Values estimated by a neural network for known or invented materials (not simulated directly):

Calculations on the As$_{2}$O$_{12}$PTl$_{9}$(110) surface [I$\bar{4}$2d] (from the bulk band edges) with ML-r2SCAN meta-GGA yield a VBM depth below vacuum of 5.19 eV.
With ML-r²SCAN+rVV10, we obtain for the AlAsGa$_{2}$Se$_{4}$Te$_{2}$(102) surface [Pm] (from the bulk band edges) a VBM depth below vacuum of 5.50 eV.
With ML-HSE06 hybrid DFT, we obtain for the La$_{3}$LuO$_{9}$Sr$_{3}$(10$\bar{1}$) surface [P1] (from the bulk band edges) a VBM depth below vacuum of 4.76 eV.
With ML-HSE06 hybrid DFT, we obtain for the BrCaS$_{2}$Sb(101) surface [C2/m] (from the bulk band edges) a VBM depth below vacuum of 6.03 eV.
Calculations on the AsBePSi(001) surface [I2$_{1}$2$_{1}$2$_{1}$] (from the bulk band edges) with ML-HSE06 hybrid DFT yield a VBM depth below vacuum of 5.95 eV.
With ML-r²SCAN+rVV10, we obtain for the InS$_{2}$(101) surface [P2$_{1}$] (from the bulk band edges) a VBM depth below vacuum of 5.92 eV.
Calculations on the CaTe$_{3}$(110) surface [P$\bar{4}$2$_{1}$m] (from the bulk band edges) with ML-HSE06 hybrid DFT yield a VBM depth below vacuum of 4.65 eV.
Calculations on the Ge$_{2}$InNa$_{5}$(100) surface [P2$_{1}$/m] (from the bulk band edges) with ML-HSE06 hybrid DFT yield a VBM depth below vacuum of 2.68 eV.